crystal & symmetry & system & method & remark & transition level above valence band (+1/0) [eV] \\
\hline
indium pyrosilicate (In$_2$Si$_2$O$_7$) & C2/m, no. 12 & Cl atom occupying an O lattice site & ML-DFT-HSE06 & further charges may be stable & 4.62 \\